Machine-learning estimates, not calculations

[ML-HSE06] C, Ti_C–V_C complex carrying total charge 0, diamond-cubic: energy barrier for diffusion (excluding formation) = 8.63 eV